a (120)-oriented TaRu<sub>3</sub>P<sub>2</sub> surface (Pmc2<sub>1</sub>) was studied in ML-r2SCAN meta-GGA, where its surface energy equals 2.1 J/m2. a (101)-oriented RuCuAl surface (I4<sub>1</sub>/acd) was studied in an ML model of the study of adsorption in HSE06+D4 (starting from r²SCAN's structures), where its adsorption energy of S by HSE06+D4 equals -2.3 eV. a (010)-oriented Cr<sub>4</sub>CoCuNi<sub>12</sub>Ru<sub>2</sub> surface (P-1) was studied in ML-r2SCAN meta-GGA, where its work function equals 4.6 eV. an In<sub>0.0625</sub>Al<sub>0.9375</sub>As<sub>0.3125</sub>Sb<sub>0.6875</sub>/InAs<sub>0.0625</sub>P<sub>0.6875</sub>Sb<sub>0.25</sub> heterostructure, strained to InP (001) was studied in ML-HSE06 with spin–orbit coupling (remark: this method failed a lab check), where its hole barrier from the first layer into the second equals 0.1 eV. Within ML-HSE06 hybrid DFT, YVO2(SeO3) (Pbcm) is found to have a predicted band gap of 2.8 eV. Within ML-r²SCAN+U and HSE06, GaCrSbO6 (P42nm) is found to have a static permittivity of 20. a (104)-oriented Ir<sub>8</sub>Cu surface (I4/mmm) was studied in ML-r2SCAN meta-GGA, where its surface energy equals 2.4 J/m2. a (100)-oriented LiZn<sub>3</sub>InS<sub>5</sub> surface (P1) was studied in ML-r2SCAN meta-GGA, where its ionization energy equals 6.4 eV. a (01-1)-oriented LiHfSc<sub>4</sub>AlSe<sub>11</sub> surface (P1) was studied in ML-DFT (PBEsol), where its ionization energy equals 5.6 eV. Within ML-DD-RSH-CAM, Cr<sub>H</sub> in C<sub>13</sub>H<sub>12</sub>CrO<sub>5</sub> (P-1) (remark: further charges may be stable) is found to have a transition level above valence band (+1/0) of 2.4 eV. Within ML-r2SCAN meta-GGA, BaNb<sub>2</sub>O(P<sub>4</sub>O<sub>13</sub>)(P<sub>2</sub>O<sub>7</sub>) (C2/m) is found to have a hole mass of 8 m_e. Within ML-r²SCAN with HSE06's shift, amorphous Si64P18Ca18 oxide (remark: a learned potential made the glass; this method failed a lab check) is found to have a predicted Tauc gap of 7.2 eV. Within ML-r²SCAN+U, HfCoPdO<sub>4</sub> (R3m) is found to have a bulk modulus of 170 GPa. Within ML-HSE06 on a learned potential's paths, zirconium vacancy diffusion in Lu<sub>2</sub>ZrO<sub>5</sub> (P-1) (ion charge: 2, path: the easiest) is found to have a migration barrier of 2.8 eV. a (001)-oriented Co<sub>2</sub>Ti<sub>3</sub>Se<sub>7</sub>S surface (Cm) was studied in an ML model of the study of adsorption in HSE06+D4 (starting from r²SCAN's structures), where its adsorption energy of H by HSE06+D4 equals -0.1 eV. The (010) surface of CaPtRh2O6 (Cmmm) was studied in ML-r2SCAN meta-GGA, where its surface energy equals 1.5 J/m2. ordered Hf<sub>0.4</sub>Zr<sub>0.6</sub> (P4<sub>1</sub>32) was studied in ML-r2SCAN meta-GGA, where its energy of formation equals 0.1 eV/atom. amorphous As34Ge18Se34S14 was studied in ML-r²SCAN+rVV10 (remark: a learned potential made the glass), where its formation energy equals -0.1 eV/atom. H<sub>i</sub> in magnesium telluromolybdate (MgMoTeO<sub>6</sub>) (P2<sub>1</sub>2<sub>1</sub>2) was studied in ML-HSE06 hybrid DFT (remark: further charges may be stable), where its transition level above valence band (+1/0) equals 3.0 eV. Within ML-r2SCAN meta-GGA, v<sub>O</sub>[0] in Ca<sub>3</sub>TaTi<sub>3</sub>GaO<sub>13</sub> (Fdd2) (O-rich) is found to have a defect formation energy of 4.9 eV. V<sub>O</sub>[0] in Y<sub>4</sub>Sn<sub>9</sub>Si<sub>4</sub>O<sub>30</sub> (C2/m) (O-rich) was studied in ML-r2SCAN meta-GGA, where its defect formation energy equals 3.4 eV. Within ML-HSE06 hybrid DFT, Rb<sub>2</sub>PdBi<sub>2</sub> (Cmcm) is found to have an electronic permittivity of 9. the cadmium telluride (001)–YPt<sub>2</sub> interface was studied in ML-r2SCAN meta-GGA, where its interface energy equals 0.3 J/m². Within ML-r2SCAN meta-GGA, a dilute Co solute in Ir (Fm-3m) is found to have a heat of solution from its element of 0.1 eV. Within ML-r2SCAN meta-GGA, CaTi<sub>2</sub>Cu<sub>6</sub>As<sub>8</sub>O<sub>30</sub> (Pmmm) is found to have a shear modulus of 45 GPa. Within ML-r²SCAN+rVV10 with HSE06 band edges, Si on Al's site in In3AlSb4 (P-43m) (remark: further charges may be stable) is found to have a transition level above valence band (+1/0) of 0.9 eV. CaYRu<sub>4</sub> (F-43m) was studied in ML-r2SCAN meta-GGA, where its energy of formation equals -0.1 eV/atom. Within ML-r²SCAN+rVV10, amorphous Si60B23Al17 oxynitride with 47% N (remark: a learned potential made the glass) is found to have a Young's modulus of 139 GPa. Within ML-r²SCAN+rVV10, TlGaAlI3 (P21/m) is found to have a predicted band gap of 1.3 eV. Within ML-r²SCAN+U, Ni<sub>7</sub>VO<sub>8</sub> (Fm-3m) is found to have a hole mass of 5 m_e. Within ML-r²SCAN+rVV10, a titanium(10-10) contact to ML palladium diselenide is found to have a unrelaxed work of separation of 6.6 J/m². Within ML-r²SCAN+rVV10, vanadium(110) on a lithium oxide (111) (antifluorite structure) substrate (remark: this method failed a lab check) is found to have a work of separation of 0.8 J/m².